Surrogate-model predictions

Q: What does estimated HSE06 give for germanium substituting for silicon paired with tellurium at an oxygen site in α-quartz SiO2 (remark: shallow levels aren't counted)?
A: The ε(+2/+1) measured down from the conduction band edge is 6.85 eV.

Task: estimate the ML-predicted HSE06 result for O on C's site next to interstitial C in diamond (remark: shallow levels aren't counted).
Answer: E_C − ε(+2/+1) 4.99 eV

Task: estimate the surrogate HSE06 result for Ti substituting for Hf and W substituting for Hf side by side in monoclinic HfO2 (remark: shallow levels aren't counted).
Answer: ε(-1/-2) measured down from the conduction band edge 0.61 eV

Q: What does ML-HSE06 give for a vacancy left by a missing Ge atom directly beside Zn at a site normally held by Ge in diamond-cubic Ge (Fd-3m) (remark: shallow levels aren't counted)?
A: The energy of the -1/-2 transition below the conduction band bottom is 0.46 eV.